crystal; functional; remark; gate electrode EWF [eV]
crystalline Zr3TaC4–a-HfO2 interface, interfacial oxygen 7 nm⁻²; ML-DFT (r2SCAN); "a learned potential made the glass; this method failed a lab check"; 3.7